Machine-learning estimates, not calculations

We ran surrogate HSE06 on a substitutional Si impurity at the W site next to a substitutional As impurity at the W site in 2H-tungsten(IV) selenide (remark: shallow levels aren't counted) and found that its transition level above valence band (0/-1) is 0.29 eV.

When Be on a lattice site next to Au on a lattice site in cubic C (carbon) (Fd-3m) is calculated with surrogate HSE06, the binding energy (positive if they attract) (Au_C(-1) + Be_C(-1) → Au_C–Be_C(-2)) is 3.15 eV.